Machine-learning estimates, not calculations

formula; theory; remark; W_sep [J m-2]
rhombohedral HgIn(101̄4)/cubic SnF₃(100) junction; ML-r2SCAN+rVV10; this method failed a lab check: work of separation; 0.46
P6/mmm La10Si8O3(10-10) on P42/mnm ZnF2(101); ML-r2SCAN+rVV10; this method failed a lab check: work of separation; 1.39
tetragonal NbPd₃(001)/α-Po(100) junction; ML-r2SCAN+rVV10; -; 1.98
orthorhombic Pt₂Ge₃(201)/β-Mn-type Mo₃Al₂C(100) junction; ML-r2SCAN+rVV10; -; 3.09